Within ML-r²SCAN, Nb2N (P-31m) is found to have a shear modulus of 139 GPa.
orthorhombic Sc₄CoSb₂B₄ (Cmc2₁) was studied in ML-r²SCAN, where its shear modulus equals 85 GPa.
monoclinic CsRbIn₂Te₄ (C2/c) was studied in ML-r²SCAN, where its shear modulus equals 7 GPa.
tetragonal SrNiRhSb₂ (P4/nmm) was studied in ML-r²SCAN, where its shear modulus equals 38 GPa.